ML estimates for known or invented materials (not simulated directly):

InxGa1−xSb (x = 0.125)/In0.875Ga0.125As0.9375P0.0625 (substrate: Zn0.25Cd0.75Se(001))
functional: ML-HSE06+SOC
remark: this method failed a lab check
valence band lineup (first layer measured from the second layer): 0.79 eV

Zn0.0625Mg0.9375S/AlAs0.75Sb0.25 on GaAs0.25P0.75(001)
functional: ML-HSE06+SOC
remark: this method failed a lab check
valence band lineup (first layer measured from the second layer): -2.49 eV

Si1−xGex (x = 0.5)/Si1−xGex (x = 0.125) (substrate: Ge(110))
functional: ML-HSE06+SOC
remark: this method failed a lab check
valence band lineup (first layer measured from the second layer): 0.19 eV

HgxCd1−xTe (x = 0.25)/Cd0.6875Mg0.3125Se0.1875Te0.8125 (substrate: ZnS(001))
functional: ML-HSE06+SOC
remark: this method failed a lab check
valence band lineup (first layer measured from the second layer): 0.49 eV

In0.4375Al0.5Ga0.0625P/Al0.5Ga0.5As0.5P0.5 (substrate: GaAs(001))
functional: ML-HSE06+SOC
remark: this method failed a lab check
valence band lineup (first layer measured from the second layer): -0.33 eV

Hg0.3125Cd0.125Mg0.5625S0.4375Se0.5625/GaP1−xSbx (x = 0.8125) (substrate: GaSb(110))
functional: ML-HSE06+SOC
remark: this method failed a lab check
valence band lineup (first layer measured from the second layer): -1.66 eV

GaAs1−xPx (x = 0.5)/GaAs (substrate: AlAs0.75P0.25(001))
functional: ML-HSE06+SOC
remark: this method failed a lab check
valence band lineup (first layer measured from the second layer): -0.21 eV

InxGa1−xAs (x = 0.8125)/Al0.3125Ga0.6875As0.25Sb0.75 (substrate: InP(110))
functional: ML-HSE06+SOC
remark: this method failed a lab check
valence band lineup (first layer measured from the second layer): -0.42 eV

In0.1875Al0.625Ga0.1875N/GaN (substrate: AlN(0001))
functional: ML-HSE06+SOC
remark: this method failed a lab check
valence band lineup (first layer measured from the second layer): -0.21 eV

MgO/MgxZn1−xO (x = 0.125) (substrate: ZnO(0001))
functional: ML-HSE06+SOC
remark: this method failed a lab check
valence band lineup (first layer measured from the second layer): -0.67 eV

InAs0.9375Sb0.0625/In0.3125Ga0.6875As on InP(001)
functional: ML-HSE06+SOC
remark: this method failed a lab check
valence band lineup (first layer measured from the second layer): 0.17 eV

Al0.6875Ga0.3125N0.4375Sb0.5625/In0.1875Al0.8125As0.1875Sb0.8125 (substrate: InAs(001))
functional: ML-HSE06+SOC
remark: this method failed a lab check
valence band lineup (first layer measured from the second layer): -0.11 eV